Estimates, from a fitted model

For each compound: ML-estimated Vickers hardness [GPa]; ML-estimated heat of formation [eV/atom]
Zr3C2N is 26.8 -1.42
TiRh₃B₀.₆N₀.₄ is 7.7 -0.71
TaCo is 12.3 -0.23
Zr9Cu11 is 5.1 -0.16
EuRhAl₄B₂ is 7.2 -0.56
Ho₂Co₀.₈Ni₀.₂Ge₂ is 6.3 -0.82
NaAgS is 0.61 -0.70
Ta₀.₂Mn₀.₈C₀.₉₃ is 19.0 -0.19
CuMnO is 3.71 -1.15
Ag12SbAs3 is 1.71 0.02
ScTaNb is 2.99 -0.03
InTi₄S₃ is 2.78 -1.28
molybdenum monocarbide is 23.0 -0.19
BaLi2Mg1.9Cu0.1Ge2 is 3.18 -0.46
Ce₀.₉Y₀.₁O₁.₉₂₆ is 8.9 -3.81
Pd3S4 (Fd-3m) is 3.10 -0.34
HfTeO₄ is 5.8 -2.47
YVPt4 (Pbam) is 4.89 -0.75
NiSe₀.₇₅Te₀.₂₅ is 2.28 -0.34
YB₄Ru is 21.2 -0.66
Ti₀.₉₄Zr₀.₀₆ is 2.49 -0.04
FeLiSe2Te6Zr3 is 1.92 -1.00
TiSi₀.₁₈O₀.₈₂ is 11.1 -2.45
Ti₂.₃Ni₂Sn₀.₇ is 10.6 -0.47